## ordered Sc$_2$SbTe$_{0.5}$Se$_{0.5}$ [No. 10]
ML-DFT-r2SCAN results
bulk modulus K: 73 GPa

## TiNi$_9$Ge$_2$ [No. 123]
ML-DFT-r2SCAN results
bulk modulus K: 215 GPa

## MnCo$_3$GaAl [No. 156]
ML-DFT-r2SCAN results
bulk modulus K: 180 GPa

## K$_2$Li$_3$InO$_4$ [No. 1]
ML-DFT-r2SCAN results
bulk modulus K: 55 GPa

## LiV$_2$Sb$_2$Te$_6$ [No. 38]
ML-r2SCAN+rVV10 results
bulk modulus K: 42.0 GPa

## Sr$_3$Al$_4$Si$_6$Ni$_2$Pd$_3$ [No. 160]
ML-DFT-r2SCAN results
bulk modulus K: 94 GPa

## BaRh$_2$Be$_2$ [No. 139]
ML-DFT-PBEsol results
bulk modulus K: 64 GPa

## Sr3Ga2O5Cl2 [P212121]
ML-DFT-r2SCAN results
bulk modulus K: 65 GPa